A fitted model's guesses for possibly hypothetical materials (not calculations)

ML-r2SCAN+rVV10 with HSE06 band edges gives the NiTe₂–1L-SnSe₂ interface (remark: this method failed a lab check) a Schottky barrier Φ_n of 0.16 eV.

ML-r2SCAN+rVV10 with HSE06 band edges predicts that the ZrSiS–1L-MoSe₂ interface (remark: this method failed a lab check) has a Schottky barrier Φ_n of 1.06 eV.

ML-r2SCAN+rVV10 with HSE06 band edges predicts that the Sn(100)–1L-GaS interface (remark: this method failed a lab check) has a Schottky barrier Φ_n of 0.67 eV.

ML-r2SCAN+rVV10 with HSE06 band edges gives monolayer WSi2N4 on NbSe2 (remark: this method failed a lab check) a Schottky barrier Φ_n of 2.36 eV.

ML-r2SCAN+rVV10 with HSE06 band edges predicts that the NiSi₂(111)–1L-SnSe₂ interface (remark: this method failed a lab check) has a Schottky barrier Φ_n of 0.02 eV.

ML-r2SCAN+rVV10 with HSE06 band edges gives the PdBi₂–1L-MoTe₂ interface (remark: this method failed a lab check) a Schottky barrier Φ_n of 0.37 eV.

ML-r2SCAN+rVV10 with HSE06 band edges gives the Cd(101̄0)–1L-MoSSe (Se side down) interface (remark: this method failed a lab check) a Schottky barrier Φ_n of 0.68 eV.

ML-r2SCAN+rVV10 with HSE06 band edges predicts that the Ir(111)–1L-BiOI interface (remark: this method failed a lab check) has a Schottky barrier Φ_n of -0.29 eV.